CaLaMg8Ga4Ni in #63; ML-r2SCAN; plasma energy: 2.95 eV